* Au (Fm-3m, #225), dilute S impurity: ML-DFT (r2SCAN) enthalpy of solution from the pure element 1.44 eV
* VO4ScFH (P-1, #2), (001) surface plane: ML-DFT (r2SCAN) H2O adsorption energy (r2SCAN) -0.88 eV
* Sn2Mg2As3P (C2, #5): ML-hybrid DFT (HSE06) estimated band gap 1.52 eV
* Ga47Ag18Si9Sb26 metallic glass: ML-r2SCAN+rVV10 (remark: a learned potential made the glass) energy of formation 0.16 eV per atom
* Y3Al5Co2Pd10 (R-3m): ML-DFT (r2SCAN) estimated band gap 0.00 eV
* Cr2CeIO8 (P63/mmc, #194): ML-DFT (r2SCAN) intrinsic resistivity at 300 K 89 micro-ohm cm
* GaCsSb4 (Pnma, #62): ML-DFT (r2SCAN) average LTC at room temperature excluding isotope scattering, from r2SCAN Boltzmann transport calculations 1.58 W/(m·K)
* Pt9OsNi8Co2 (I4/m, #87): ML-DFT (r2SCAN) Drude plasma frequency 4.06 eV
* YSi2N3 (P21/c, #14): ML-r2SCAN+rVV10 average LTC at room temperature excluding isotope scattering, from r2SCAN Boltzmann transport calculations 7.9 W/(m·K)
* GaY7Te5 (Cmcm, #63): ML-DFT (r2SCAN) Drude plasma frequency 2.17 eV
* NaBeP (Pnma): ML-DFT (r2SCAN) valence-band hole effective mass 0.56 m_e
* MgTi4SiSb2 (I4/mcm, #140), (100) surface plane: ML-RPBE E_ad of H using RPBE -0.86 eV
* V2ZnO6 (C2/m, #12), (201) surface plane: ML-DFT (r2SCAN) VBM depth below vacuum 8.47 eV
* Ba2Si2Te5 (Pna21, #33), Te-site Y: ML-DD-RSH-CAM (remark: further charges may be stable) (+/0) level relative to the valence band maximum 1.37 eV
* CaSnO3/BaSn0.25Ti0.75O3 on BaZr0.75Sn0.25O3(001): an ML model of a dielectric-dependent hybrid + SOC (remark: this method failed a lab check) E_c(second layer) - E_c(first layer) -0.17 eV
* CaZrO3/BaSn0.5Zr0.5O3 on a (001) KTaO3 substrate: an ML model of a dielectric-dependent hybrid + SOC (remark: this method failed a lab check) E_v(first layer) - E_v(second layer) 0.08 eV